Crystal  Functional  Remark  Valence-band edge of the first layer above that of the second layer [eV]
β-AlIn<sub>0.5</sub>Ga<sub>0.5</sub>O<sub>3</sub>/β-Al<sub>0.5</sub>In<sub>0.5</sub>GaO<sub>3</sub> on β-Al<sub>1.5</sub>In<sub>0.25</sub>Ga<sub>0.25</sub>O<sub>3</sub>(−201)  an ML model of a dielectric-dependent hybrid + SOC  this method failed a lab check  -0.2
LaInO3/PbZrO3 on LaScO3(001)  an ML model of a dielectric-dependent hybrid + SOC  this method failed a lab check  -0.6
PbTiO<sub>3</sub>/BiScO<sub>3</sub> on KNbO<sub>3</sub>(001)  an ML model of a dielectric-dependent hybrid + SOC  this method failed a lab check  0.2
LaScO3/NaNb0.75Sb0.25O3 on CaSnO3(001)  an ML model of a dielectric-dependent hybrid + SOC  this method failed a lab check  0.2